Furthermore, AsSeBr₇ exhibits an ML-estimated melting point of 350 K.